# Predictions of a model fitted to DFT (not first-principles results)

* Cu2 La2 O5 [Pm]: ML-r2SCAN+U (remark: without LO-TO splitting) highest Γ-point phonon frequency 614 cm⁻¹
* ordered Ba1.5Sr0.5MgSi2O7 [Cm]: ML-r2SCAN (remark: without LO-TO splitting) highest Γ-point phonon frequency 1012 cm⁻¹
* Ca2NbReO6 [P21/c]: ML-PBEsol+U (remark: without LO-TO splitting) highest Γ-point phonon frequency 763 cm⁻¹
* K1 O4 Sc1 Si1 [C2221]: ML-r2SCAN (remark: without LO-TO splitting) highest Γ-point phonon frequency 1033 cm⁻¹
* Te3 Tl5 [I4/m]: ML-HSEsol (remark: without LO-TO splitting) highest Γ-point phonon frequency 116 cm⁻¹
* LiPdF4·2H2O [C2/c]: ML-r2SCAN+U (remark: without LO-TO splitting) highest Γ-point phonon frequency 3703 cm⁻¹
* F6 In1 K2 Mo1 [Pmmn]: ML-r2SCAN+U (remark: without LO-TO splitting) highest Γ-point phonon frequency 520 cm⁻¹
* ordered KAl0.5In0.5S2 [R-3m]: ML-PBEsol (remark: without LO-TO splitting) highest Γ-point phonon frequency 400 cm⁻¹
* Ba1 Ca2 Hf2 O7 [I4/mmm]: ML-r2SCAN (remark: without LO-TO splitting) highest Γ-point phonon frequency 736 cm⁻¹
* MgZnIn4Ge2Bi8 [P-4]: ML-r2SCANh (remark: without LO-TO splitting) highest Γ-point phonon frequency 225 cm⁻¹
* C7H5CaNO5 [P21/c]: ML-r2SCAN+rVV10 (remark: without LO-TO splitting) highest Γ-point phonon frequency 3554 cm⁻¹
* Ba3Lu2O6 [Cmce]: ML-r2SCAN (remark: without LO-TO splitting) highest Γ-point phonon frequency 643 cm⁻¹
* Ag2 B6 F2 O9 [Cc]: ML-r2SCAN (remark: without LO-TO splitting) highest Γ-point phonon frequency 1505 cm⁻¹
* ordered Ba0.2Ca0.8O [P3]: ML-r2SCANh (remark: without LO-TO splitting) highest Γ-point phonon frequency 522 cm⁻¹
* Ag1 Cd1 F6 V1 [P-31c]: ML-r2SCAN (remark: without LO-TO splitting) highest Γ-point phonon frequency 530 cm⁻¹
* Ca3 F40 Pb1 Si8 [Cm]: ML-PBE0 (remark: without LO-TO splitting) highest Γ-point phonon frequency 902 cm⁻¹
* Al1 F18 Mn5 Na5 [P-1]: ML-r2SCAN+U (remark: without LO-TO splitting) highest Γ-point phonon frequency 576 cm⁻¹
* CaCuMg14S16 [Pmmm]: ML-r2SCAN (remark: without LO-TO splitting) highest Γ-point phonon frequency 378 cm⁻¹
* Cr2 Mn3 O12 Ti3 [Ia-3d]: ML-r2SCAN+U (remark: without LO-TO splitting) highest Γ-point phonon frequency 822 cm⁻¹
* La1 Mg1 Sn1 [Pnma]: ML-r2SCAN (remark: without LO-TO splitting) highest Γ-point phonon frequency 236 cm⁻¹
* Al(SO4)F [P-1]: ML-r2SCAN (remark: without LO-TO splitting) highest Γ-point phonon frequency 1228 cm⁻¹
* CaAlO(BO3) [Ccc2]: ML-r2SCAN (remark: without LO-TO splitting) highest Γ-point phonon frequency 1398 cm⁻¹
* O7 Ra2 Sr1 Ti2 [I4/mmm]: ML-r2SCAN (remark: without LO-TO splitting) highest Γ-point phonon frequency 625 cm⁻¹
* Li2 Mg2 S7 [C2/c]: ML-r2SCAN (remark: without LO-TO splitting) highest Γ-point phonon frequency 508 cm⁻¹
* O2 P1 Rb1 S1 [P-1]: ML-r2SCAN+rVV10 (remark: without LO-TO splitting) highest Γ-point phonon frequency 1220 cm⁻¹
* TlSnI3 [Cmcm]: ML-r2SCAN+rVV10 (remark: without LO-TO splitting) highest Γ-point phonon frequency 124 cm⁻¹
* HfZr4Bi3Te4As4 [R3m]: ML-r2SCAN+rVV10 (remark: without LO-TO splitting) highest Γ-point phonon frequency 240 cm⁻¹
* F6 In3 Sc1 [I4/m]: ML-r2SCAN (remark: without LO-TO splitting) highest Γ-point phonon frequency 488 cm⁻¹
* B5 Ba1 Ir7 Nb1 [Fmmm]: ML-r2SCAN (remark: without LO-TO splitting) highest Γ-point phonon frequency 690 cm⁻¹
* Ca3 O8 P2 [P21]: ML-r2SCAN+rVV10 (remark: without LO-TO splitting) highest Γ-point phonon frequency 1120 cm⁻¹
* BaClF [P4/nmm]: ML-r2SCAN+rVV10 (remark: without LO-TO splitting) highest Γ-point phonon frequency 279 cm⁻¹
* KZnBe3Br9 [P-6c2]: ML-r2SCAN (remark: without LO-TO splitting) highest Γ-point phonon frequency 599 cm⁻¹